Machine-learning estimates, not calculations

Within surrogate HSE06, the In vacancy next to P substituting for O in cubic In2O3 (remark: shallow levels aren't counted) is found to have a position of the +2/+1 level above the VBM of 2.31 eV.
La on the Ga sublattice in the first coordination shell of the F_As substitutional defect in zinc-blende GaAs [F-43m] was studied in ML-predicted HSE06 (remark: shallow levels aren't counted), where its +2/0 level, VBM-referenced equals 0.61 eV.
Within ML-HSE06, substitutional Ti on the Hf site with one As atom in place of a host O atom as its nearest neighbour in HfO2 [Pca21] (remark: shallow levels aren't counted) is found to have a transition level for +3/+1 relative to the VBM of 2.32 eV.
The Zn_Si-N_i complex in Si-I was studied in estimated HSE06 (remark: shallow levels aren't counted), where its (+1/0) level measured from the valence band maximum equals 0.28 eV.
Sn on the Si sublattice immediately neighbouring the Ba-on-Si substitution in low quartz (SiO2) was studied in ML-HSE06 (remark: shallow levels aren't counted), where its +2/+1 level relative to the VBM equals 0.49 eV.
The Pd-on-C substitution next to substitutional Cl on the C site in 3C-SiC was studied in ML-estimated HSE06 (remark: shallow levels aren't counted), where its ε(+2/+1) referenced to the valence band edge equals 0.8 eV.
Within ML-estimated HSE06, O on Si's site next to Sn on Ge's site in SiGe, ordered as zinc blende (the real alloy is random) (remark: shallow levels aren't counted) is found to have a ε(+1/0) referenced to the valence band edge of 0.28 eV.
P on Ga's site next to Zr on Ga's site in wurtzite GaN was studied in ML-HSE06 (remark: shallow levels aren't counted), where its transition level above valence band (+3/+1) equals 2.32 eV.
Within estimated HSE06, In on Ge's site next to Mg on Ge's site in α-quartz GeO2 [P3121] (remark: shallow levels aren't counted) is found to have a position of the -2/-3 level above the VBM of 4.22 eV.
Ba on Zr's site next to interstitial Be in monoclinic ZrO2 was studied in ML-HSE06 (remark: shallow levels aren't counted), where its transition level for 0/-2 relative to the VBM equals 4.65 eV.
Within estimated HSE06, a single Li interstitial and an interstitial Na atom side by side in θ-Al2O3 (remark: shallow levels aren't counted) is found to have a +2/0 level relative to the VBM of 5.47 eV.
Within ML-HSE06, Si on Zn's site next to interstitial Ni in wurtzite ZnO (remark: shallow levels aren't counted) is found to have a ε(+3/+2) referenced to the valence band edge of 1.16 eV.
Within ML-HSE06, Si on the C site paired with a N atom at an interstitial site in diamond (C) (remark: shallow levels aren't counted) is found to have an energy of the 0/-1 transition above the valence band top of 3.1 eV.
Within ML-estimated HSE06, the Ta_Ga substitutional defect and substitutional Fe on the Ga site on neighbouring sites in zinc-blende GaSb (remark: shallow levels aren't counted) is found to have a transition level above valence band (0/-1) of 0.02 eV.
Within ML-predicted HSE06, the 1NN complex of the Li interstitial with P on the Al sublattice in cubic AlAs (remark: shallow levels aren't counted) is found to have a ε(+1/-1) − E_V of 2.02 eV.
Within estimated HSE06, Hf on Si's site next to Zn on Si's site in zircon-type ZrSiO4 (remark: shallow levels aren't counted) is found to have a thermodynamic charge transition level (+1/0) from the valence band of 0.48 eV.